Estimated by a model fitted to DFT

* monoclinic HfO2 in P21/c, Nb_Hf substitutional defect with Nb occupying one Hf site as its nearest neighbour: ML-HSE06 binding energy (positive if they attract) (Nb_Hf(0) + Nb_Hf(0) → Nb_Hf–Nb_Hf(0)) 0.13 eV
* orthorhombic Si2N2O, F occupying one N site immediately neighbouring one I atom in place of a host N atom: ML-predicted HSE06 defect-pair binding energy for F_N(0) + I_N(+2) → F_N–I_N(+2) 1.01 eV
* wurtzite GaN in P63mc, C replacing a Ga atom paired with La in place of one Ga atom: ML-HSE06 binding energy (positive if they attract) (C_Ga(+1) + La_Ga(+1) → C_Ga–La_Ga(+2)) 1.03 eV
* c-In2O3, nearest-neighbour pair of the P-on-O substitution and the Sn-on-In substitution: estimated HSE06 binding energy at E_F = mid-gap -1.1 eV